Estimated by a model fitted to DFT

1. Pd(100)/TiSi(210) interface: estimated r2SCAN+rVV10 work of separation 4.2 J/m²
2. Fm-3m ErSb(100) on Fm-3m Ni(111): estimated r2SCAN+rVV10 work of separation 2.6 J/m²